Estimates, from a fitted model

# ML-estimated melting point [K]; ML-estimated characteristic Debye temperature [K]; ML-estimated highest optical mode frequency [cm⁻¹]
Ag2 Lu3 | 1281, 172, 145
S1 Sb1 | 866, 202, 302
Ge20 Hf1 V2 | 983, 356, 300
Cd2 Eu2 Ge3 O14 Te2 | 1392, 330, 832
Cu2 In2 Ni3 O8 | 1643, 420, 605
Ag2 Y1 | 1376, 254, 166
NaEuO2 | 1932, 372, 456
Hf1 Mn2 O4 | 1919, 427, 687